Estimates, from a fitted model

Columns: ML-estimated ΔH_f [eV/atom]; ML-estimated bulk modulus K [GPa]; ML-estimated shear modulus G [GPa]; ML-estimated highest phonon frequency [meV]
B4Co3H6O21Ta3 = -2.16 110 62 316
indium(III) chloride (InCl3) = -1.40 13 7.8 38.3
As3P = -0.01 34 24.4 46.0
CoSi4 = -0.22 150 86 55.1
FePd8S4 = -0.33 140 34.4 44.1
YBe6P5 = -0.69 100 78 75.9
GdSn = -0.84 61 35.9 18.7
cubic GaNi2W (No. 225) = -0.19 210 53 26.4
YB5.4Ge0.5 = -0.45 170 110 140
PbRh3 = -0.09 190 64 25.6
AlF6Ru = -2.82 33 38.0 85.4
C3Fe = 0.31 190 115 170
Sr4In2S7 = -1.79 47 24.5 42.9
Cs2Na0.94Cu0.06LaCl6 = -2.47 20 9.8 32.8
PdTl = -0.29 90 27.4 17.7
triclinic MgO5Si2 (No. 2) = -3.15 160 89 134
Ba2CrCs2O12S2 = -2.27 29 13.5 158
FeSn1.59Ca0.41 = -0.21 75 39.6 31.0
Cl9Dy2K3 = -2.49 19 9.4 34.6
Ba6S18SiSnZr4 = -1.91 60 29.8 63.6
Eu2FeO6Pr = -3.12 150 63 78.1
BNa4O7Re = -2.08 44 24.3 152
nickel dioxide (NiO2) = -0.77 75 55 81.0
Ni2Sn = -0.23 160 49.5 31.6